Surrogate-model predictions

Within surrogate DFT (r2SCAN), Co hopping between interstitial positions in polar orthorhombic hafnium oxide (space group Pca2₁) (+2 charge state) is found to have a migration barrier of 2.71 eV.
Within surrogate DFT (r2SCAN), Pd hopping between interstitial positions in bixbyite indium oxide (space group Ia3̄) (+3 charge state) is found to have a migration barrier of 1.39 eV.
Within estimated hybrid DFT (HSE06), Be in an interstitial position paired with substitutional Ti on the Si site in 4H-silicon carbide is found to have a binding energy of the complex (positive means attraction) for E_F at the VBM of 0.77 eV.
Ga on O's site next to Ta on Zr's site in HfZrO4 (space group Pc) (an ordered alloy) was studied in ML-hybrid DFT (HSE06), where its binding energy of the complex (positive means attraction) for (Ga_{O}-Ta_{Zr})′′′ formed from Ga_{O}′′′ + Ta_{Zr}× equals 1.01 eV.
Within ML-predicted hybrid DFT (HSE06), Co in an interstitial position paired with substitutional F on the O site in magnesium oxide is found to have a binding energy of the complex (positive means attraction) for E_F at the CBM of 1.06 eV.
Within surrogate hybrid DFT (HSE06), substitutional Nb on the Zr site paired with substitutional Mg on the Zr site in m-zirconia (remark: shallow levels aren't counted) is found to have a trap level E_t − E_v (2-/-) of 4.24 eV.
Bi on C's site next to Mg on C's site in C (space group Fd-3m) was studied in ML-predicted hybrid DFT (HSE06), where its binding energy of the complex (positive means attraction) for (Bi_{C}-Mg_{C})• formed from Bi_{C}• + Mg_{C}× equals 5.54 eV.
Within surrogate hybrid DFT (HSE06), vanadium in an interstitial position paired with substitutional N on the O site in alpha-alumina (space group R3̄c) is found to have a binding energy of the complex (positive means attraction) for neutral pair from neutral constituents of 4.52 eV.
Substitutional Si on the Ga site paired with substitutional Fe on the Ga site in monoclinic gallium oxide was studied in estimated hybrid DFT (HSE06) (remark: shallow levels aren't counted), where its trap level E_t − E_v (0/+) equals 3.34 eV.
Within ML-DFT (r2SCAN), Te hopping between interstitial positions in hexagonal lanthanum oxide (space group P3̄m1) (-2 charge state) is found to have a migration barrier of 0.95 eV.
Within surrogate hybrid DFT (HSE06), Zn on Ga's site next to interstitial K in wurtzite GaN (space group P63mc) is found to have a binding energy of the complex (positive means attraction) for E_F at the VBM of 0.38 eV.